These notes report only estimates from a machine-learned model of what the named methods would give, not calculations or measurements. Some random noise has been added.

The estimated HSE06 prediction for the E_bind (positive means attraction) for neutral defects of a complex of a Bi substitutional on Al and the Al vacancy in alpha-aluminum oxide (R-3c, No. 167) is about 6.7 eV.
The estimated HSE06 prediction for the complex binding energy (positive = bound) for neutral defects of a pair made of an interstitial Pt atom and the Zr self-interstitial in zircon (ZrSiO$_{4}$) is about 2.30 eV.
In the estimated HSE06 description of the arsenic–bismuth complex (AsC–BiC) in 3C-SiC, the association energy (positive means attraction) for neutral pair from neutral constituents is 0.2 eV.
At the estimated HSE06 level, the complex binding energy for neutral defects (energy cost of separating the pair) for the Co_{i}–Zr_{i} pair in zinc blende boron nitride is about 2.89 eV.
The value we adopt for the estimated HSE06 complex binding energy (sum of the two neutral formation energies minus that of the neutral pair) of a pair of adjacent defects in monolayer WSe2 comprising one nitrogen atom adsorbed on the sheet and gallium at a site normally held by W is 0.7 eV.
[estimated HSE06] The binding energy for neutral pair from neutral constituents (energy released on pairing) for the Al-Au pair (Al_i–Au_i) in h-BN (#194) is about 3.6 eV.
Property: binding energy E_b for neutral defects (energy cost of separating the pair); system: a defect pair of Si incorporated on the Sc sublattice and an O-site vacancy (Si_{Sc}–V_{O}) in cubic Sc2O3 (No. 206); estimated HSE06 value: about 0.30 eV.
System: a defect pair of substitutional H on the O site and vanadium at an interstitial site in rhombohedral LaAlO3 (R-3c); functional: estimated HSE06; binding energy (positive if they attract) (between neutral defects): 2.29 eV.
